Machine-learning estimates, not calculations

## SrTiO3(100) (Pm-3m) covered by SnSe(010) (Cmcm)
ML-r2SCAN+rVV10 results
work of separation W_sep: 0.48 J/m^2

## orthorhombic perovskite-structured LaGaO3(120) with a Ca(001) overlayer
ML-r2SCAN+rVV10 results
remark: this method failed a lab check: a work of adhesion's change between two substrates
work of separation W_sep: 1.79 J/m^2

## MgSiN2(100) (Pna2_1) covered by Be(0001) (P6_3/mmc)
ML-r2SCAN+rVV10 results
remark: this method failed a lab check: work of separation
work of separation W_sep: 1.74 J/m^2

## Sr2SnS4(010) (Ama2) covered by RhTe(10-10) (P6_3/mmc)
ML-r2SCAN+rVV10 results
remark: this method failed a lab check: work of separation
work of separation W_sep: 0.58 J/m^2

## MgTe2O5(001) (Pbcn) covered by TaNi2(001) (I4/mmm)
ML-r2SCAN+rVV10 results
remark: this method failed a lab check: work of separation
work of separation W_sep: 1.06 J/m^2

## NbGe2(10-11) (P6_222) covered by La2BiO2(101) (I4/mmm)
ML-r2SCAN+rVV10 results
work of separation W_sep: 1.51 J/m^2

## Pm-3m AuZn(100) on P41212 Ti5Si4(001)
ML-r2SCAN+rVV10 results
work of separation W_sep: 2.97 J/m^2

## I-42d AgInS2(101) on R-3m TlErS2(0001)
ML-r2SCAN+rVV10 results
work of separation W_sep: 0.26 J/m^2

## CaUO4(01-12) (R-3m) covered by MoC(10-11) (P-6m2)
ML-r2SCAN+rVV10 results
remark: this method failed a lab check: work of separation
work of separation W_sep: 2.31 J/m^2

## VRh3(110) (Pm-3m) covered by YH2(110) (Fm-3m)
ML-r2SCAN+rVV10 results
work of separation W_sep: 3.63 J/m^2

## BiVO4(010) (C2/c) covered by NbAs(001) (I4_1md)
ML-r2SCAN+rVV10 results
remark: this method failed a lab check: work of separation
work of separation W_sep: 2.32 J/m^2

## Ag2SiO3(011) (P2_12_12_1) covered by Ag2GeO3(011) (P2_12_12_1)
ML-r2SCAN+rVV10 results
work of separation W_sep: 1.94 J/m^2

## Im-3m Ta(111) on P4/mmm TiAlN2(001) [rock salt (100)]
ML-r2SCAN+rVV10 results
work of separation W_sep: 3.1 J/m^2

## Bi2OS2(001) (P4/nmm) covered by MgAg(111) (Pm-3m)
ML-r2SCAN+rVV10 results
remark: this method failed a lab check: work of separation
work of separation W_sep: 0.81 J/m^2

## LaAlO3(10-14) (R-3c) covered by CaSnO3(100) (Pnma)
ML-r2SCAN+rVV10 results
work of separation W_sep: 3.76 J/m^2

## Ca2Si(100) (Pnma) covered by AlTaO4(010) (Pbcn)
ML-r2SCAN+rVV10 results
work of separation W_sep: 1.35 J/m^2

## I4/m Nb4N5(001) on P41212 SiO2(001)
ML-r2SCAN+rVV10 results
remark: this method failed a lab check: work of separation
work of separation W_sep: 2.58 J/m^2

## Ag3PS4(100) (Pmn2_1) covered by Ni(111) (Fm-3m)
ML-r2SCAN+rVV10 results
remark: this method failed a lab check: work of separation
work of separation W_sep: 2.04 J/m^2

## Pd2Si(10-10) (P-62m) covered by Ta3B2(110) (P4/mbm)
ML-r2SCAN+rVV10 results
work of separation W_sep: 4.35 J/m^2

## RuGa2(111) (Fddd) covered by ZrH2(112) (I4/mmm)
ML-r2SCAN+rVV10 results
remark: this method failed a lab check: work of separation
work of separation W_sep: 2.28 J/m^2

## ZrNi3(0001) (P6_3/mmc) covered by ZrTe(10-10) (P-6m2)
ML-r2SCAN+rVV10 results
work of separation W_sep: 1.73 J/m^2

## LaSF(001) (P4/nmm) covered by Tm2O3(110) (Ia-3)
ML-r2SCAN+rVV10 results
work of separation W_sep: 0.82 J/m^2

## Te(10-10) (P3_121) covered by ZnGa2O4(100) (Fd-3m)
ML-r2SCAN+rVV10 results
work of separation W_sep: 0.46 J/m^2

## NaBr(100) (Fm-3m) covered by GaN(110) (F-43m)
ML-r2SCAN+rVV10 results
work of separation W_sep: 0.39 J/m^2